Approximate values from a learned model for possibly hypothetical materials.

With ML-r2SCAN+rVV10 with HSE06 band edges, we obtain for Co(0001) on TiO2(110) (rutile structure) an electron barrier of 0.5 eV.
Calculations on W (110) on top of LaGaO3 (010) with ML-r2SCAN+rVV10 with HSE06 band edges yield an electron barrier of 2.1 eV.
Calculations on TiAl (101) on top of NaTaO3 (010) with ML-r2SCAN+rVV10 with HSE06 band edges yield an electron barrier of 0.0 eV.
Calculations on CuAu (101) on top of CaCO3 (10−14) with ML-r2SCAN+rVV10 with HSE06 band edges yield an electron barrier of 4.0 eV.
With ML-r2SCAN+rVV10 with HSE06 band edges, we obtain for W (110) on top of rutile-structured GeO2 (100) an electron barrier of 0.3 eV.
With ML-r2SCAN+rVV10 with HSE06 band edges, we obtain for V (110) on top of quartz-structured GeO2 (0001) an electron barrier of 0.8 eV.
Calculations on Ni(001) on Li3PO4(010) (lithiophosphate structure) with ML-r2SCAN+rVV10 with HSE06 band edges yield an electron barrier of 4.1 eV.
Calculations on Pb (001) on top of Sr-terminated SrHfO3 (101) with ML-r2SCAN+rVV10 with HSE06 band edges yield an electron barrier of 2.8 eV.